| Crystal | Symmetry | Case | Theory | Remark | Result |
|---|---|---|---|---|---|
| ScRaAsTe | P3m1 | - | ML-HSE06 | - | predicted band gap E_g 1.3 eV |
| B17H12O5 | P21 | - | ML-r2SCAN+rVV10 | - | predicted band gap E_g 3.5 eV |
| Ba3Pa2O8 | P-1 | 300 K | ML-r2SCAN | - | monoisotopic lattice thermal conductivity 2.2 W/mK |
| monolayer MoS2 on PtTe2 | - | - | ML-r2SCAN+rVV10 | - | unrelaxed interfacial cleavage energy 0.3 J/m² |
| K2(NO3)(N3) | Pmc21 | interstitial C, in the growth that favours it most | ML-r2SCAN with HSE06 band edges | further charges may be stable | defect formation enthalpy with the Fermi energy at midgap 3.4 eV |
| a-Sc0.9Ta0.1O1.37N0.15/ML WS2 heterojunction | - | - | ML-r2SCAN with hybrid band edges | a learned potential made the glass; this method failed a lab check | ΔE_c (Sc0.9Ta0.1O1.37N0.15 relative to WS2) 2.1 eV |
| Ta3W on amorphous Al2O3 | - | - | ML-r2SCAN | a learned potential made the glass | work of separation with slabs frozen at the interface geometry 3.1 J/m² |
| tetragonal WSi2(001)/t-ZrO2(001) interface | - | - | ML-r2SCAN+rVV10 with HSE06 band edges | this method failed a lab check | barrier height Φ_Bn 1.0 eV |
| a-Tb0.7Y0.3O1.5/ML MoTe2 heterojunction | - | - | ML-r2SCAN with hybrid band edges | a learned potential made the glass; this method failed a lab check; 4f levels left out | ΔE_c (Tb0.7Y0.3O1.5 relative to MoTe2) 2.7 eV |
| MgBeSn2P4 | I-4 | - | ML-HSEsol | - | optical dielectric constant 9 |
| NiSi2(110)/ML WSi2N4 junction | - | - | ML-r2SCAN+rVV10 with HSE06 band edges | this method failed a lab check | barrier height Φ_Bn 1.6 eV |
| crystalline W3ZrN4/a-HfO2 gate stack, interfacial oxygen 2 nm⁻² | - | - | ML-r2SCAN | a learned potential made the glass | work of separation with slabs frozen at the interface geometry 2.5 J/m² |
| Ca2B4Se3S3O26 | P21/m | - | ML-HSE06 | - | optical dielectric constant 2.6 |
| Mg2IrSn | P63/mmc | - | ML-r2SCAN | - | K_0 100 GPa |
| orthorhombic Ni2Si(001) grown on triclinic Ca2V2O7(101) | - | - | ML-r2SCAN+rVV10 | this method failed a lab check | work of interfacial separation 1.2 J/m² |
| Ta4Ni2Pt3 | Cmmm | (151) surface | ML-RPBE | - | E_ads of CO (RPBE) -1.8 eV |
| V4RuRh4 | I4/mmm | (116) face | ML-RPBE | - | hydrogen adsorption energy calculated with the RPBE functional -0.7 eV |
| PCsSb | P4/nmm | - | ML-r2SCAN+rVV10 | - | modulus of elasticity in shear 6 GPa |
| amorphous Ta48Cu29Al23 oxide | - | - | ML-r2SCAN with HSE06's shift | a learned potential made the glass; this method failed a lab check | predicted Tauc-plot optical bandgap 4.4 eV |
| a-Sc43.6O38.3N18 | - | - | ML-r2SCAN with HSE06's shift | a learned potential made the glass; this method failed a lab check | predicted Tauc-plot optical bandgap 3.5 eV |
| Cd2Ag4Sn2TeSeS6 | Cm | - | ML-r2SCAN | - | predicted band gap E_g 0.5 eV |
| Pd in Rh at 550 K | - | - | ML-r2SCAN | - | grain-boundary segregation free energy ΔG_seg -0.2 eV |
| Rb6SnPt2Se6 | Immm | Br-on-Se substitution | ML-r2SCAN with HSE06 band edges | further charges may be stable | acceptor ionization energy (0/1−) 1.3 eV |
| amorphous Hf51La24Ti19Y6 oxide | - | - | ML-r2SCAN | a learned potential made the glass | static relative permittivity 22 |
| body-centered cubic Ta(110) grown on orthorhombic MoP2(111), lattice match 2 | - | - | ML-r2SCAN+rVV10 | this method failed a lab check | work of interfacial separation 4.3 J/m² |
| Co-Fe-B-Ta metallic glass (30 at.% Fe, 22 at.% B and 4 at.% Ta, balance Co) | - | - | ML-r2SCAN | a learned potential made the glass | per-atom formation energy 0.0 eV atom⁻¹ |
| amorphous Ge64Se36 | - | - | an ML model of a learned potential | - | mass per unit volume 4.7 g/cm3 |
| MgBe2Se3 | Fdd2 | - | ML-G0W0 with spin-orbit coupling | - | predicted band gap E_g 4.4 eV |
| Pd4Pt4AsS | I4/mmm | - | ML-r2SCAN | - | predicted band gap E_g 0.0 eV |
| Sb4O5 | Pmmm | - | ML-r2SCAN and PBEsol+U | - | static dielectric constant ε_0 16 |
| Nb2Pd8P | Immm | - | ML-r2SCAN | - | ħω_p 2.9 eV |
| Na2AgPaS4 | P2/m | (001) face | ML-r2SCAN | - | γ_surf 0.3 J/m² |